Q: What does an ML model of a learned potential give for amorphous Si0.51Sr0.49O0.76N0.5?
A: The density ρ is 3.74 g/cm³.

Q: What does an ML model of a learned potential give for amorphous As57Sb43?
A: The density ρ is 5.47 g/cm³.

Task: estimate the ML model of a learned potential result for melt-quenched amorphous Si24.6Y4.9Ti3.2Al2.5O61.7N3.2.
Answer: density ρ 2.75 g/cm³

Q: What does an ML model of a learned potential give for amorphous Se73Si17Ge10?
A: The density ρ is 3.44 g/cm³.

Q: What does an ML model of a learned potential give for amorphous As23Ga12S56Se9?
A: The density ρ is 3.20 g/cm³.

Task: estimate the ML model of a learned potential result for amorphous Si0.66Al0.22Y0.12O1.38N0.3.
Answer: density ρ 2.89 g/cm³

Q: What does an ML model of a learned potential give for amorphous Si22As39S39?
A: The density ρ is 2.68 g/cm³.

Q: What does an ML model of a learned potential give for amorphous Sb17Si15Se24S44?
A: The density ρ is 3.24 g/cm³.